Estimates, from a fitted model

# ML-estimated highest optical phonon frequency [wavenumbers]; ML-estimated thermal conductivity [W/(m K)]; ML-estimated Hill shear modulus [gigapascals]; ML-estimated compression modulus [GPa]; ML-estimated Young's modulus E [GPa]
Sr3Al3H7Ge2, 1433, 2.84, 37, 44, 84
Ge0.02O2Si0.98, 1178, 5.3, 44, 41, 92
Sr2Fe0.7275In0.2425S0.89O6, 1079, 2.22, 37, 100, 93
Zn2FeO6, 863, 4.77, 30, 78, 81
MnCrO3, 673, 5.8, 90, 200, 239
Sc2TeS3, 351, 2.51, 29, 54, 74
CuFe0.97Mn0.03O2, 681, 6.5, 46, 150, 126
Nd0.96Sm0.04H3O3 (P6_3/m, no. 176), 3477, 2.17, 27, 66, 69